The numbers that follow are not calculations or measurements: all are machine-learned estimates of what the specified method would give. Some random noise has been added.

When the interface between Cu (001) and Sr-ended SrMoO3 (001) containing 1.0e15 atoms/cm² of N (remark: not checked against measurements) is treated with surrogate DFT-r2SCAN, the work of separation after relaxation is 0.0 J/m².
Surrogate DFT-r2SCAN predicts the segregation energy (dopant energy at the best interface site minus that inside the semiconductor) for an extra vanadium atom between lattice sites at the interface of amorphous La0.8Si0.2O1.6 on Si (001) (remark: an idealized interface; a learned potential made the glass) to be about -0.4 eV.
The surrogate DFT-r2SCAN film-substrate work of separation (including relaxation, with the impurity remaining on the surface where it is more stable) for the Au (001)/V-ended VB2 (0001) junction incorporating Cl at a coverage of 0.18 ML (remark: not checked against measurements) is 2.5 J/m².
Within the surrogate DFT-r2SCAN approximation, the segregation energy (energy change on moving the dopant from inside the semiconductor to its most stable interface site) for an extra Fe atom between lattice sites at the Si (111) face beneath a layer of ScPt (remark: an idealized interface) takes the value -1.13 eV.
